Estimated by a model fitted to DFT

rock-salt MgO, Ge_Mg with a neighbouring V_Mg with charge 0 | surrogate r2SCAN | activation energy for migration: 2.59 eV
HfO2 (P21/c), vanadium migration by the interstitial mechanism, monoclinic, charge +1 | ML-predicted r2SCAN | migration barrier: 2.88 eV
BeO (P63mc), interstitial iron diffusion, wurtzite, charge +1 | ML-estimated HSE06 | rate-limiting migration barrier: 0.77 eV
wurtzite GaN, vacancy-mediated W_Ga (V_Ga partner) [0] | surrogate r2SCAN | migration energy: 2.74 eV
MoS2 (P63/mmc), Sb migration by the interstitial mechanism, bulk 2H, charge -1 | surrogate HSE06 | diffusion barrier: 0.96 eV
InGaAs2 (P-4m2), interstitial H atoms carrying total charge -1, ordered zinc-blende | ML-predicted HSE06 | migration enthalpy: 0.75 eV
zinc-blende CdTe, Zr interstitial in charge state +4 | estimated HSE06 | energy barrier for diffusion (excluding formation): 1.6 eV
ZrO2, interstitial Lu atom [+3], tetragonal | estimated r2SCAN | migration enthalpy: 2.47 eV
SiC (F-43m), indium hopping via vacancies, 3C, on C's site, paired with a vacancy of C, charge +1 | ML-predicted HSE06 | kinetic barrier to long-range diffusion: 7.02 eV
GaAs (F-43m), Br hopping via vacancies, zinc-blende, on As's site, paired with a vacancy of As, charge +1 | estimated r2SCAN | long-range migration barrier: 2.67 eV
La2O3 (P-3m1), platinum migration by the interstitial mechanism, hexagonal, charge +1 | ML-estimated r2SCAN | activation energy for migration: 1.1 eV
BAs (F-43m), Ti substituting B and migrating via a B vacancy, q = 0, zinc-blende | ML-estimated HSE06 | hopping barrier for long-range diffusion: 4.17 eV
Y2O3 (Ia-3), interstitial Mn diffusion, bixbyite, charge +1 | surrogate r2SCAN | diffusion barrier: 0.91 eV
bcc Mo, Zn substituting Mo and migrating via a Mo vacancy | ML-estimated r2SCAN | migration energy: 1.51 eV
TaC (Fm-3m), S substituting C and migrating via a C vacancy, rock-salt | ML-estimated r2SCAN | migration barrier: 3.59 eV
SiO2 (P3221), Te migration by the interstitial mechanism, α-quartz, charge +2 | estimated r2SCAN | long-range migration barrier: 0.53 eV